Estimates, from a fitted model

# ML-estimated total thermal conductivity [W/(m K)]; ML-estimated formation enthalpy [eV per atom]; ML-estimated bulk modulus B [GPa]
F4̄3m YCoSb is 2.66 -0.77 98
Yb₀.₈₉Sc₁.₁₁Si₂O₇ is 5.0 -3.51 158
Mg₃Al₂Ge₃O₁₂ is 4.30 -2.75 161
PtPSe3 is 3.45 -0.31 29.1
Sr₃BSb₃ is 1.42 -0.77 33.6
La₄Se₃NCl₃ is 1.24 -2.42 57
P21/c Rb2AgSb7 is 0.77 -0.25 22.1
I4/mcm Tl₉ScTe₆ is 0.400 -0.43 27.1